formula & space group & functional & Fermi velocity vF (rms) [×10⁵ m/s] \\
\hline
Au3Ga & #59 & ML-r2SCAN & 12 \\
Pd6AuHg & #12 & ML-r2SCAN & 3.6 \\
Nb2PdZn & Pmma & ML-r2SCAN & 5.4 \\
Y12Co6Te & #204 & ML-r2SCAN & 1.7 \\